formula & space group & case & method & remark & transition level above valence band (+1/0) [eV] \\
\hline
anti-bixbyite Mg3N2 & - & O atom occupying a N lattice site & ML-HSE06 & further charges may be stable & 2.73 \\
Se & P3_121 & substitutional I dopant & ML-HSE06 & further charges may be stable & 0.78 \\